A fitted model's guesses for real and hypothetical materials.

formula; symmetry; system; functional; valence band maximum below the vacuum level [eV]
Mg₃Rb₄H₁₀(001) slab; Cmce, no. 64; from the bulk band edges; ML-DFT (r2SCAN); 4.7
BaHgTe2O8; P-3m1; (0001) surface, from the bulk band edges; ML-hybrid DFT (HSE06); 6.8